Q: What does ML-r²SCAN and r²SCAN+rVV10 give for tetragonal Ac2GeSe4 (P42/mnm, #136)?
A: The maximum polar LO phonon wavenumber is 218 cm^-1.

Q: What does ML-PBEsol+U give for orthorhombic LuRuO4 (Cmmm, #65)?
A: The maximum polar LO phonon wavenumber is 752 cm^-1.

Q: What does ML-r²SCAN and r²SCAN+rVV10 give for AgBi2S3F (P21/m)?
A: The maximum polar LO phonon wavenumber is 332 cm^-1.

Q: What does ML-r²SCAN and r²SCAN+rVV10 give for orthorhombic CaCdSO (Pbcn, #60)?
A: The maximum polar LO phonon wavenumber is 552 cm^-1.

Task: estimate the ML-r²SCAN and r²SCAN+rVV10 result for CsHoSiS4 (P212121).
Answer: maximum polar LO phonon wavenumber 583 cm^-1

Q: What does ML-r²SCAN+rVV10 and r²SCAN give for rhombohedral Cs2O (R-3m, #166)?
A: The maximum polar LO phonon wavenumber is 322 cm^-1.

Q: What does ML-r²SCAN give for monoclinic Na3PaGe2Te6 (C2/m, #12)?
A: The maximum polar LO phonon wavenumber is 192 cm^-1.

Task: estimate the ML-r²SCAN and HSE06 result for YF3 (P63/mmc).
Answer: maximum polar LO phonon wavenumber 529 cm^-1

Q: What does ML-r²SCAN+rVV10 and r²SCAN give for trigonal Pb2Nd2O5 (P-3m1, #164)?
A: The maximum polar LO phonon wavenumber is 588 cm^-1.

Q: What does ML-r²SCAN+rVV10 and r²SCAN give for triclinic Y3TiBi3Pt2 (P1, #1)?
A: The maximum polar LO phonon wavenumber is 221 cm^-1.

Task: estimate the ML-r²SCAN and r²SCAN+rVV10 result for triclinic AgY(IO3)4 (P-1, #2).
Answer: maximum polar LO phonon wavenumber 850 cm^-1

Q: What does ML-r²SCAN and r²SCAN+rVV10 give for monoclinic Mg2Zn3TeS4 (P21, #4)?
A: The maximum polar LO phonon wavenumber is 396 cm^-1.

Task: estimate the ML-r²SCAN result for triclinic CaLaZnNbO6 (P1, #1).
Answer: maximum polar LO phonon wavenumber 753 cm^-1

Task: estimate the ML-r²SCAN+rVV10 and r²SCAN result for NbSe2F2 (P-1).
Answer: maximum polar LO phonon wavenumber 516 cm^-1

Q: What does ML-r²SCAN give for cubic Ba2ErTaFe2CuO10 (Fm-3m, #225)?
A: The maximum polar LO phonon wavenumber is 733 cm^-1.

Q: What does ML-r²SCAN+U+rVV10 and HSE06 give for triclinic MgSn2F6 (P-1, #2)?
A: The maximum polar LO phonon wavenumber is 569 cm^-1.

Task: estimate the ML-r²SCAN result for BaSrSc4Ni2O10 (Immm).
Answer: maximum polar LO phonon wavenumber 744 cm^-1

Q: What does ML-r²SCAN give for Al2Ga2O5F2 (P42/nnm)?
A: The maximum polar LO phonon wavenumber is 897 cm^-1.

Task: estimate the ML-r²SCAN and r²SCAN+rVV10 result for triclinic CeCuTeMoS3 (P-1, #2).
Answer: maximum polar LO phonon wavenumber 382 cm^-1

Q: What does ML-r²SCAN+U and HSE06 give for monoclinic HgVGe2O7 (C2, #5)?
A: The maximum polar LO phonon wavenumber is 931 cm^-1.

Task: estimate the ML-r²SCAN and HSE06 result for tetragonal LuInOSe (P4/nmm, #129).
Answer: maximum polar LO phonon wavenumber 546 cm^-1

Task: estimate the ML-r²SCAN result for orthorhombic BO (Imm2, #44).
Answer: maximum polar LO phonon wavenumber 1484 cm^-1

Q: What does ML-r²SCAN give for triclinic SrBi6V4O20 (P-1, #2)?
A: The maximum polar LO phonon wavenumber is 952 cm^-1.

Q: What does ML-r²SCAN and r²SCAN+rVV10 give for Li2AgF3 (P-3m1)?
A: The maximum polar LO phonon wavenumber is 543 cm^-1.